A fitted model's guesses for possibly hypothetical materials (not first-principles results).

Cs3TiAs2AtO8 (P21)
functional: ML-DFT-r2SCAN
CBM effective mass: 5 m_0

Sr2MnZrTe5 (Cmc21)
functional: ML-r2SCAN and PBEsol+U
static dielectric constant: 29

non-crystalline Si-Sc-Al-O (cation ratio Si:Sc:Al = 84:10:6)
functional: ML-DFT-r2SCAN
remark: a learned potential made the glass
energy of formation per atom: -3.0 eV/atom

indium gallium antimonide InGa7Sb8 (Pm), (210)-oriented surface, from the bulk band edges
functional: ML-r2SCAN+rVV10
VBM depth below vacuum: 4.6 eV

Cu (001)/NaF (110)
functional: ML-r2SCAN+rVV10 with HSE06 band edges
electron barrier height: 3.4 eV

rubidium silver chromium oxide RbAgCrO4 (P31c)
functional: ML-DFT-r2SCAN
CBM effective mass: 9 m_0

non-crystalline silicon lanthanum tantalum oxide (Si0.39La0.35Ta0.26O1.955)
functional: ML-r2SCAN with HSE06's shift
remark: a learned potential made the glass; this method failed a lab check
predicted E_Tauc: 5.4 eV

Y3AgGa2 (P-3m1), (0001) surface
functional: ML-DFT-r2SCAN
work function: 3.0 eV

Fe8GeSi7 (P-1), Ge and Si on each other's sites, charge: 0
functional: ML-DFT-r2SCAN
ΔE for site exchange of a nearby atom pair: -0.1 eV

Ta5Ga3Mo intermetallic (P63/mcm), (0001)-oriented surface
functional: an ML model of the study of adsorption in HSE06+D4 (starting from r2SCAN's structures)
ΔE_O* (HSE06+D4): -2.7 eV

BaMg2Sb2 (0001) (P-3m1) covered by NbN (100) (Fm-3m), coincidence cell 2
functional: ML-r2SCAN+rVV10
remark: this method failed a lab check
work of separation: 1.0 J m⁻²

YSb3S6 (Pmn21), (010)-oriented surface
functional: ML-DFT-r2SCAN
VBM depth below vacuum: 6.1 eV